Machine-learning estimates, not calculations

{"formula": "rutile GeO2", "case": "S interstitial carrying total charge +2", "xc": "estimated HSE06", "migration barrier [eV]": 1.5}
{"formula": "rhombohedral LaAlO3", "sg": "R-3c", "case": "nearest-neighbor pair of O replacing a La atom and Ge replacing a La atom", "xc": "ML-estimated HSE06", "remark": "shallow levels aren't counted", "thermodynamic -5/-6 level above the valence band [eV]": 4.85}
{"formula": "silicon", "case": "Sb_Si substitution paired with interstitial potassium", "xc": "surrogate HSE06", "remark": "shallow levels aren't counted", "transition level above valence band (+2/0) [eV]": 1.03}
{"formula": "alpha-quartz SiO2", "sg": "P3221", "case": "1NN complex of one Re atom in place of a host Si atom with Ga at a site normally held by O", "xc": "ML-estimated HSE06", "remark": "shallow levels aren't counted", "0/-1 thermodynamic level (from VBM) [eV]": 6.05}
{"formula": "zinc-blende GaAs", "case": "Sn on Ga's site next to Ta on Ga's site", "xc": "ML-predicted HSE06", "binding energy (positive if they attract) (Sn_Ga(+1) + Ta_Ga(+2) → Sn_Ga–Ta_Ga(+3)) [eV]": -0.56}
{"formula": "MgO", "sg": "Fm-3m", "case": "B on the Mg sublattice and La occupying one Mg site on neighbouring sites", "xc": "surrogate HSE06", "complex binding energy for total charge 0 [eV]": 1.2}
{"formula": "h-BN", "case": "Li_i interstitial beside a Mo_B substitution", "xc": "ML-HSE06", "remark": "shallow levels aren't counted", "ε(+2/+1) referenced to the valence band edge [eV]": 1.9}
{"formula": "monoclinic ZrO2", "case": "first-neighbour pair formed by Ag occupying one Zr site and As at a site normally held by O", "xc": "ML-predicted HSE06", "remark": "shallow levels aren't counted", "E_C − ε(0/-2) [eV]": 2.21}